Crystal  Space group  Method  E$_{form}$ (SOC) [eV/atom]
Ta$_{2}$Ti$_{5}$Pd  R$\bar{3}$m  ML-r²SCAN  -0.1